Neural-network predictions for possibly hypothetical materials (not calculations).

compound & space group & system & functional & remark & result \\
\hline
cubic BaMoO$_{3}$(110)/orthorhombic PbZrO$_{3}$(100) contact & - & - & ML-r²SCAN+rVV10 with HSE06 band edges & this method failed a lab check & Schottky barrier to the conduction band 1.40 eV \\
monoclinic Pd$_{5}$Ga$_{4}$O$_{16}$ & #12 & O vacancy migration, ion charge: -2, path: the easiest & ML-HSE06 on a learned potential's paths & - & diffusion barrier 1.54 eV \\
Ba2Ca3Hf6Sn3TeS19 & Cc & - & ML-r²SCAN+rVV10 & - & m$_{h}$ 1.53 m0 \\
(100) cubic Ni$_{3}$B surface & #221 & - & ML-r2SCAN & - & surface energy σ 2.51 J/m2 \\
Zr2N & P42/mnm & neutral N vacancy, N-rich & ML-r2SCAN & - & ΔE$_{f}$ 4.22 eV \\
amorphous 56.6SiO$_{2}$–25.8Y$_{2}$O$_{3}$–17.6TiO$_{2}$ (mol%) & - & - & ML-r²SCAN with HSE06's shift & a learned potential made the glass; this method failed a lab check & predicted Tauc gap 4.52 eV \\
TiSe on Ge(110) & - & - & ML-r²SCAN with HSE06 band edges & this method failed a lab check & Schottky barrier to the conduction band 0.63 eV \\
Pm-3m PrB6(111) on Fm-3m Al(100) & - & - & ML-r²SCAN+rVV10 & this method failed a lab check & work of separation per unit area 1.50 J/m2 \\
monoclinic Ca$_{4}$V$_{4}$O$_{11}$ & #6 & - & ML-r²SCAN+U and HSE06 & - & ion-clamped dielectric constant 5.69 \\
monoclinic TiMoZn$_{2}$Si$_{2}$ & #5 & - & ML-r2SCAN & - & bulk modulus B$_{0}$ 154 GPa \\
MnAl2TeS3 & P1 & - & ML-r2SCAN & - & bulk modulus B$_{0}$ 38.8 GPa \\
interface between CuZn(110) and W$_{2}$C(111) (ζ-Fe2N type) & - & - & ML-r²SCAN+rVV10 & this method failed a lab check & interface separation energy 2.95 J/m2 \\
P4/nmm AcOBr(001) on P21/c TaON(11-1) & - & - & ML-r²SCAN+rVV10 with HSE06 band edges & - & barrier height for holes going from AcOBr to TaON -0.60 eV \\
hexagonal Ho$_{2}$NiAs$_{2}$ & #194 & - & ML-r2SCAN & - & intrinsic resistivity at 300 K 56 micro-ohm cm \\
monoclinic BeS$_{2}$ & #14 & - & ML-r2SCAN & - & predicted band gap 2.24 eV \\
tetragonal LaPd$_{4}$Au & #119 & - & ML-r2SCAN & - & G-modulus 40.4 GPa \\
triclinic ScAl$_{7}$V$_{24}$O$_{72}$ & #2 & - & ML-r²SCANh & - & ion-clamped dielectric constant 3.61 \\
orthorhombic CrSi$_{3}$ & #69 & - & ML-PBEsol & - & intrinsic resistivity at 300 K 28.0 micro-ohm cm \\
(102) orthorhombic TlMnCl$_{3}$ surface & #33 & - & ML-r²SCAN+rVV10 & - & surface energy σ 0.33 J/m2 \\
(021) orthorhombic Ca$_{2}$Pt$_{3}$Sb surface & #64 & - & ML-r2SCAN & - & workfunction 3.15 eV \\
triclinic CaAg$_{2}$SnSe$_{3}$S & #1 & - & ML-r²SCAN+rVV10 & - & average electron effective mass 0.250 m0 \\
tetragonal MnFe$_{5}$B$_{3}$ & #127 & - & ML-r2SCAN & - & G-modulus 134 GPa \\
SiTaSe bilayer & - & - & ML-r²SCAN+rVV10 & this method failed a lab check & separation energy per unit area 0.390 J/m2 \\
Cd(0001) on Y-ended YB2(0001) (aluminium diboride structure) & - & - & ML-r²SCAN+rVV10 & this method failed a lab check & interface separation energy 2.07 J/m2 \\